# Properties predicted by machine learning for possibly hypothetical materials (not first-principles results)

ML-DFT-r2SCAN run on Mg2Er/InGaAs2(001) metal-semiconductor junction finished: interface energy E_int = -1.31 J/m²
ML-DFT-r2SCAN run on hexagonal Ge7La2Pd12 in No. 174, (12-31) surface plane finished: energy of adsorption of NH3 (r²SCAN meta-GGA) = -1.07 eV
ML-DFT-r2SCAN run on amorphous SiO2/HfO2 with an oxide layer of 75% Eu and 25% W (remark: a learned potential made the glass; this method failed a lab check; the HfO2 is largely crystalline) finished: change in threshold voltage = -0.328 V
ML-r²SCAN+rVV10 run on Pb(001)/α-cristobalite-structured SiO2(001) (remark: this method failed a lab check) finished: ideal work of separation = 0.98 J/m²
ML-DFT-r2SCAN run on triclinic K4MoO12TeTh2 in No. 2 finished: ion-clamped dielectric constant = 3.78
ML-DFT-r2SCAN run on monoclinic MnO4Ru in No. 13 (remark: without LO-TO splitting) finished: maximum zone-center phonon frequency (no LO-TO splitting) = 713 cm-1
ML-r²SCAN+rVV10 with HSE06 band edges run on Fd-3m C(111) on Pnma GeSe(100), fit 2 finished: VBM of C relative to GeSe = -0.49 eV
ML-r²SCAN+rVV10 with HSE06 band edges run on SbAsO4 in P-1, Sb on O's site (remark: further charges may be stable) finished: (0/−) acceptor level above the valence band = 2.14 eV
ML-DFT-r2SCAN run on orthorhombic LiO4Rb2V in No. 36 finished: ion-clamped dielectric constant = 2.74
ML-r²SCAN+rVV10 run on rhombohedral Cr3Te8V3 in No. 148 finished: G = 35.4 GPa
ML-r²SCAN+rVV10 run on monoclinic C6H12O4·H2O in No. 5 finished: conduction-band effective mass = 3.4 m_e
ML-r²SCAN+rVV10 run on Na6MgSi2B2O11 in P21 finished: conduction-band effective mass = 0.52 m_e
ML-DFT-HSE06 run on triclinic ordered K0.75Rb0.25NaSe in No. 2 finished: ion-clamped dielectric constant = 3.44
ML-DFT-r2SCAN run on monoclinic Co3CuGa2Zn4 in No. 12 finished: G = 56 GPa
ML-DFT-r2SCAN run on Si–C–N–H glass (53 at.% Si, 14 at.% C, 28 at.% N and 5 at.% H, 2.392 g/cc) (remark: a learned potential made the glass) finished: DC dielectric constant = 10.8
ML-r²SCAN+rVV10 run on rhombohedral Sb in No. 166, In at infinite dilution finished: solution energy referenced to the solute's elemental chemical potential = 0.12 eV
ML-r²SCAN+rVV10 with HSE06 band edges run on film of YSi(111) [Cmcm] on Mg2NF(001) [I4_1/amd] (remark: this method failed a lab check) finished: n-type SBH = 1.32 eV
ML-DFT-r2SCAN run on hexagonal AlB6Hf2 in No. 191 finished: predicted E_gap = 0.00 eV
ML-HSE06 + SOC run on In0.125Ga0.875As0.6875Sb0.3125/GaAs on In0.375Al0.625As(001) (remark: this method failed a lab check) finished: VBM of In0.125Ga0.875As0.6875Sb0.3125 relative to GaAs = 0.21 eV
ML-r²SCAN with HSE06's shift run on amorphous Ni oxide (remark: a learned potential made the glass; this method failed a lab check) finished: predicted optical gap E_opt from Tauc extrapolation = 4.15 eV
ML-r²SCAN with HSE06's shift run on In11S89 glass (remark: a learned potential made the glass; this method failed a lab check) finished: predicted optical gap E_opt from Tauc extrapolation = 2.07 eV
ML-DFT-r2SCAN run on cubic CrOsSc2 in No. 225, (311) surface plane finished: vacuum work function = 3.31 eV
ML-DFT-r2SCAN run on tetragonal Ag6MnSe4 in No. 121, (001) surface plane finished: vacuum work function = 5.09 eV
ML-r²SCAN with HSE06 band edges run on SrSi/InGaAs2(110) metal-semiconductor junction (remark: this method failed a lab check) finished: n-type SBH = -0.22 eV